{"compound": "KPGe3S9", "space_group": "P-6c2", "method": "ML-r2SCAN meta-GGA", "conduction-band effective mass [m_e]": 1.27}
{"compound": "CuInS2", "space_group": "P-4m2", "system": "N replacing S (N_S)", "method": "ML-HSE06 hybrid DFT", "remark": "further charges may be stable", "(0/-) defect level above the top of the valence band [eV]": 0.41}
{"compound": "SrLa5BiS7", "space_group": "P1", "system": "neutral missing S atom (v_S), S-rich growth conditions", "method": "ML-r²SCAN+rVV10", "E_f [eV]": 4.83}
{"compound": "HgBe4Te4Se", "space_group": "R3m", "method": "ML-r2SCAN meta-GGA", "enthalpy of formation [eV atom⁻¹]": -0.46}
{"compound": "LuFeO3", "space_group": "P63/mmc", "method": "ML-r2SCAN meta-GGA", "high-frequency dielectric constant": 5.27}
{"compound": "amorphous Nb51Ba49 oxide", "method": "ML-r²SCAN+rVV10", "remark": "a learned potential made the glass", "energy of formation from the elements [eV atom⁻¹]": -3.11}
{"compound": "a-Se-As-Si (35 at.% As and 11 at.% Si, balance Se)", "method": "ML-r²SCAN+D3", "remark": "a learned potential made the glass", "form. energy [eV atom⁻¹]": -0.13}
{"compound": "Si3SnO8", "space_group": "P-1", "method": "ML-r2SCAN meta-GGA", "estimated bandgap energy [eV]": 4.29}